Machine-learning estimates, not calculations

Crystal; Theory; Remark; Result
Fm-3m Co(100) on Im-3m Li(110); ML-estimated r²SCAN+rVV10; -; ideal work of separation (W_sep) 2.14 J m-2
P4mm BaTiO3(110) on P4mm PbTiO3(100); ML-estimated r²SCAN+rVV10; -; ideal work of separation (W_sep) 1.58 J m-2
In(110) on Si₂CN₄(100); ML-estimated r²SCAN+rVV10; this method failed a lab check: work of separation; ideal work of separation (W_sep) 0.95 J m-2
VH₂(111) on Ga(100); ML-estimated r²SCAN+rVV10; -; ideal work of separation (W_sep) 1.4 J m-2
P21/c Co2Al9(001) on Pm-3m NiAl(110); ML-estimated r²SCAN+rVV10; -; ideal work of separation (W_sep) 3.03 J m-2
TiAl(101) on top of K2NiF4-structured Sr₂TiO₄(001); ML-estimated r²SCAN+rVV10; this method failed a lab check: a work of adhesion's change between two substrates; separation work 1.26 J m-2
P21212 Pd7Se4(110) on P6/mmm YGa2(10-11); ML-estimated r²SCAN+rVV10; -; ideal work of separation (W_sep) 2.55 J m-2
Au(100) on InPO₄(011); ML-estimated r²SCAN+rVV10; this method failed a lab check: work of separation; ideal work of separation (W_sep) 0.84 J m-2
LaSn₃(110) on RbTmS₂(0001); ML-estimated r²SCAN+rVV10; this method failed a lab check: work of separation; ideal work of separation (W_sep) 0.38 J m-2
ZnGeN₂(010) on GeSe(001); ML-estimated r²SCAN+rVV10; -; ideal work of separation (W_sep) 1.03 J m-2
ZrRu(100) on ZrW₂(100); ML-estimated r²SCAN+rVV10; -; ideal work of separation (W_sep) 5.22 J m-2
P21/c MoO2(100) on Im-3m V(110); ML-estimated r²SCAN+rVV10; -; ideal work of separation (W_sep) 4.05 J m-2
I4/mmm Ca4P2O(110) on Pmn21 AgCu2PS4(010); ML-estimated r²SCAN+rVV10; -; ideal work of separation (W_sep) 0.62 J m-2
Ag(111) on Ba₂ZnO₃(001); ML-estimated r²SCAN+rVV10; this method failed a lab check: work of separation; ideal work of separation (W_sep) 0.8 J m-2
Cs₂ZrCl₆(110) on CdF₂(110); ML-estimated r²SCAN+rVV10; -; ideal work of separation (W_sep) 0.31 J m-2
TbAs(100) on YPd₃(111); ML-estimated r²SCAN+rVV10; -; ideal work of separation (W_sep) 2.07 J m-2
CaSnF₆(011̄2) on MgTiO₃(0001); ML-estimated r²SCAN+rVV10; -; ideal work of separation (W_sep) 0.58 J m-2
AgCd₂GaS₄(100) on SnO₂(100); ML-estimated r²SCAN+rVV10; -; ideal work of separation (W_sep) 0.98 J m-2
Ta₆S(100) on TlF(100); ML-estimated r²SCAN+rVV10; this method failed a lab check: work of separation; ideal work of separation (W_sep) 0.72 J m-2
Fm-3m Rh(100) on Fd-3m MgAl2O4(100); ML-estimated r²SCAN+rVV10; this method failed a lab check: work of separation; ideal work of separation (W_sep) 1.64 J m-2
TaRuSb(110) on La₂Zr₂O₇(110); ML-estimated r²SCAN+rVV10; -; ideal work of separation (W_sep) 1.13 J m-2
Pm-3n Nb3Te(111) on Pnma IrSi(010); ML-estimated r²SCAN+rVV10; -; ideal work of separation (W_sep) 3.76 J m-2
Pb(001) on ZnTiO3(0001) (ilmenite structure); ML-estimated r²SCAN+rVV10; this method failed a lab check: a work of adhesion's change between two substrates; separation work 0.59 J m-2
P-3m1 Ti2O(01-11) on I-42d MgGeP2(001); ML-estimated r²SCAN+rVV10; this method failed a lab check: work of separation; ideal work of separation (W_sep) 2.24 J m-2